Machine-learning estimates, not calculations

{"compound": "monoclinic zirconia", "system": "Hf_i migration, neutral charge state", "method": "estimated DFT-r2SCAN", "migration barrier [eV]": 2.44}
{"compound": "monoclinic hafnium oxide", "space_group": "P2_1/c", "system": "calcium–nickel defect pair (Ca_Hf–Ni_Hf)", "method": "ML-estimated DFT-HSE06", "binding energy (positive if they attract) (Fermi level at the host's own trapped hole's level) [eV]": 0.48}